Surrogate-model predictions

## Pm-3m LuPd(110) on Fd-3m Ge(111)
ML-estimated r²SCAN+rVV10 results
remark: this method failed a lab check: work of separation
work of separation: 2.6 J/m²

## Pd2Si(10−11) covered by Y(0001)
ML-estimated r²SCAN+rVV10 results
remark: this method has passed no lab check, and failed one on pairs that react
work of separation: 3.3 J/m²

## tetragonal CoPt(100) on a tetragonal Fe2B(211) substrate
ML-estimated r²SCAN+rVV10 results
work of separation: 4.2 J/m²

## rhombohedral Bi(0001) on a hexagonal Sc2O2S(0001) substrate
ML-estimated r²SCAN+rVV10 results
remark: this method failed a lab check: work of separation
work of separation: 0.3 J/m²

## cubic Laves phase YNi2(111) on a cubic HfPdSn(110) substrate
ML-estimated r²SCAN+rVV10 results
remark: this method failed a lab check: work of separation
work of separation: 3.1 J/m²

## bct Pa(110) on a high-temperature BaGeO3(001) substrate
ML-estimated r²SCAN+rVV10 results
remark: this method failed a lab check: work of separation
work of separation: 1.4 J/m²

## orthorhombic SrZnO2(001) on a tetragonal Sm2O2Te(101) substrate
ML-estimated r²SCAN+rVV10 results
work of separation: 1.2 J/m²

## P42/nmc ZrO2(001) on P-3m1 SrMg2N2(10-11)
ML-estimated r²SCAN+rVV10 results
work of separation: 1.1 J/m²

## tetragonal Ta2Si(112) on a rhombohedral MgPdF6(0001) substrate
ML-estimated r²SCAN+rVV10 results
remark: this method failed a lab check: work of separation
work of separation: 5.5 J/m²

## hexagonal Zr5Si3(10-10) on a cubic Rb2Se(110) substrate
ML-estimated r²SCAN+rVV10 results
remark: this method failed a lab check: work of separation
work of separation: 1.1 J/m²

## tetragonal Hf3Ge2(100) on a tetragonal ZnF2(101) substrate
ML-estimated r²SCAN+rVV10 results
remark: this method failed a lab check: work of separation
work of separation: 2.3 J/m²

## orthorhombic CuSe2(001) on an orthorhombic LaYO3(110) substrate
ML-estimated r²SCAN+rVV10 results
remark: this method failed a lab check: work of separation
work of separation: 0.7 J/m²

## orthorhombic BaPd(010) on an ε-Cu15Si4(110) substrate
ML-estimated r²SCAN+rVV10 results
work of separation: 1.9 J/m²

## P63/mcm Zr5Si3(10-11) on P4/mmm MnGa(001)
ML-estimated r²SCAN+rVV10 results
work of separation: 3.2 J/m²

## hexagonal NbSe2(0001) on an orthorhombic CoGe2(110) substrate
ML-estimated r²SCAN+rVV10 results
work of separation: 1.3 J/m²

## cubic Li2AgSb(100) on a cubic NaBr(100) substrate
ML-estimated r²SCAN+rVV10 results
work of separation: 0.4 J/m²